Formula	Symmetry	Method	Remark	Result
RbMnO2	Cmce	ML-DFT-r2SCAN	-	bulk modulus 48 GPa
C4H3InF2LiAsO4	Pnma	ML-DFT-HSE06	-	estimated band gap 5.2 eV
HgIn2Te4	Pc	ML-r2SCAN+rVV10	without LO-TO splitting	highest zone-center phonon 178 cm-1
V7Mo3Ru6W3Au	R3m	ML-DFT-PBEsol	-	estimated band gap 0.0 eV